Surrogate-model predictions

Compound & Symmetry & System & Functional & Remark & Result \\
\hline
zincblende gallium monophosphide & - & pair made of a phosphorus-on-gallium antisite defect and a phosphorus vacancy & estimated HSE06 & - & binding energy (positive if they attract) (P_Ga(0) + v_P(-1) → P_Ga–v_P(-1)) 2.09 eV \\
beta-trisilicon tetranitride & No. 176 & pair made of barium substituting for silicon and tin substituting for silicon & ML-estimated HSE06 & shallow levels aren't counted & transition level above valence band (-1/-2) 2.51 eV \\
cubic red copper oxide & No. 224 & Beᵢ diffusion, cuprite, +2 charge state & estimated r²SCAN & - & migration barrier 0.64 eV \\
monoclinic hafnium(IV) oxide & - & pair made of an interstitial fluorine atom and an interstitial vanadium atom & ML-predicted HSE06 & - & binding energy (positive if they attract) (F_i(-1) + vanadium_i(-1) → F_i–vanadium_i(-2)) 0.14 eV \\